Neural-network predictions for materials that may not exist (not calculations).

Compound & Symmetry & Theory & E(VB) − E(VB−1) [eV] \\
\hline
francium beryllium chloride (Fr$_{3}$BeCl$_{5}$) & I4/mcm, no. 140 & ML-r²SCAN+rVV10 & 0.001 \\
C9H10Br2N2O3 & P-1 & ML-r²SCAN+rVV10 & 0.030 \\